MgLuMn(PO4)2F2 in P-1, at 300 K; ML-r2SCAN+U; percent of heat-carrying phonon scattering due to four-phonon processes: 9.6
RuGe (100) (P2$_1$3) on InPO$_4$ (010) (Cmcm); ML-r2SCAN+rVV10 with HSE06 band edges; conduction-band edge of the film above that of the substrate: -1.07 eV
Dy2CuNi7B2 in P63mc; ML-r²SCAN; C12: 117 GPa
NbPPdSe2 in R-3m; ML-r2SCAN+rVV10; C44: 8.4 GPa
SrAsTe$_3$ in P2$_1$/c; ML-r2SCAN+rVV10; predicted volume deformation potential of the minimum direct band gap: 1.05 eV
Ni$_2$AlPt$_2$ in R$\bar{3}$m; ML-r²SCAN; maximum local magnetic moment: 0.67 Bohr magnetons
Ba$_4$Ir$_3$Ga in Pmm2; ML-r²SCAN; cohesive energy E$_c$: 4.31 eV/atom
SrCo(SiSe$_3$)$_2$ in P$\bar{1}$; ML-r2SCAN+U; paramagnetic Curie–Weiss temperature: -8 K
ScIn2 in Fd-3m, neutral Sc vacancy, Sc-rich; ML-r²SCAN; formation energy before geometry optimization: 1.51 eV
amorphous W82Ta18; ML-r²SCAN (remark: a learned potential made the glass); mean bond length: 2.906 Å
Rb$_2$ZnSi$_2$O$_6$ in C2/m; ML-r2SCAN + SOC; spin splitting of the conduction band: 0.0 meV
Ca2RhNbO6 in P1; ML-r²SCAN; B/G: 2.32